A fitted model's guesses for possibly hypothetical materials (not simulated directly).

ML-r2SCAN+rVV10 run on Ta (100) [Im-3m]/PbTe (100) [Fm-3m] interface (remark: this method failed a lab check) finished: ideal work of separation = 2.33 J/m²
ML-DFT-r2SCAN run on YAcWO6 (P1, triclinic) finished: modulus of rigidity = 58 GPa
ML-r2SCAN+rVV10 run on (ZnO)0.859(Ga2O3)0.047(SnO2)0.094 glass (remark: a learned potential made the glass) finished: elastic modulus = 97 GPa
ML-DFT-r2SCAN run on Mg2FeB6 (Pbam, orthorhombic) finished: average linear thermal expansion coefficient at 300 K = 7.3 ×10⁻⁶ K⁻¹
ML-DFT-r2SCAN run on Nb4SiS4 (P42/ncm, tetragonal) finished: formation enthalpy = -1.03 eV atom⁻¹
ML-r2SCAN+rVV10 run on Ir (111)/Ta-terminated ε-Fe2N-type Ta2N (10−11) stack (remark: this method failed a lab check) finished: ideal work of separation = 5.80 J/m²
ML-r2SCAN+rVV10 with HSE06 band edges run on Ti2AlC (0001) [P63/mmc] deposited on ZrO2 (111) [Fm-3m] (remark: this method failed a lab check) finished: Ec − EF at the interface = 0.71 eV
ML-r2SCAN+D4 run on ZrSe3 (Cmcm), (001) surface finished: surface energy = 0.13 J/m²
ML-evGW0 run on Mg2Ga2TeS4 (P-3m1) finished: predicted energy gap = 1.21 eV
ML-r2SCAN+rVV10 run on Cu (001)/MnP-type PdSi (011) stack (remark: this method failed a lab check) finished: ideal work of separation = 2.88 J/m²
ML-r2SCAN+rVV10 with HSE06 band edges run on monolayer GaTe/Pb (111) interface (remark: this method failed a lab check) finished: Ec − EF at the interface = 0.44 eV
ML-r2SCAN+rVV10 run on Cs2BaEuSb2 (P-4m2, tetragonal) finished: effective mass of electrons = 0.49 m_0